Surrogate-model predictions for known or invented materials (not calculations):

[ML-r2SCAN] Ba2AgSn3 intermetallic (space group #47): Re(ε) at 633 nm = 5
[ML-r2SCAN] La2PdAl3 (space group P63/mmc): Re(ε) at 633 nm = -1
[ML-r2SCAN] Pd2ZnAl8 intermetallic (space group #12): Re(ε) at 633 nm = -8
[ML-r2SCAN] Sc2ZrAg intermetallic (space group #123): Re(ε) at 633 nm = -6
[ML-r2SCAN] Ti2GeCo2 (space group #71): Re(ε) at 633 nm = 3
[ML-r2SCAN] Y3Hf3CuTe3Pt2 (space group #38): Re(ε) at 633 nm = 5
[ML-r2SCAN] Mg4NiCo5 intermetallic (space group #147): Re(ε) at 633 nm = -7
[ML-r2SCAN] LaGa2Co14Ge15B (space group #160): Re(ε) at 633 nm = 9
[ML-r2SCAN] Sr5V9 intermetallic (space group #166): Re(ε) at 633 nm = -3
[ML-r2SCAN] CaNi2Ir8 intermetallic (space group #12): Re(ε) at 633 nm = -17
[ML-r2SCAN] TaAl12 (space group Im-3): Re(ε) at 633 nm = -20
[ML-r2SCAN] Mg2Ir3AgSi4 (space group P-4m2): Re(ε) at 633 nm = -8
[ML-r2SCAN] lanthanum silver silicide (La2Ag3Si) (space group #25): Re(ε) at 633 nm = -5
[ML-r2SCAN] Nb2Cu3Ni12Ru6F3 (space group #216): Re(ε) at 633 nm = -3
[ML-r2SCAN] Zn12IrAu3 intermetallic (space group #47): Re(ε) at 633 nm = -13
[ML-r2SCAN] La3Ga2Zr9 intermetallic (space group #71): Re(ε) at 633 nm = -4
[ML-r2SCAN] YTiPt4Mg2 (space group P-1): Re(ε) at 633 nm = -2
[ML-r2SCAN] MgAl8Co9CuIr (space group P31m): Re(ε) at 633 nm = -1
[ML-r2SCAN] ZrPt4Au3 intermetallic (space group #139): Re(ε) at 633 nm = 0
[ML-r2SCAN] ZrPt4Zn3 intermetallic (space group #51): Re(ε) at 633 nm = 0
[ML-r2SCAN] Mg2CuZn4Ga3 intermetallic (space group #115): Re(ε) at 633 nm = -8
[ML-r2SCAN] Sc3Ag3Au2 intermetallic (space group #189): Re(ε) at 633 nm = -6
[ML-r2SCAN] Al2Co4CuPd intermetallic (space group #123): Re(ε) at 633 nm = -7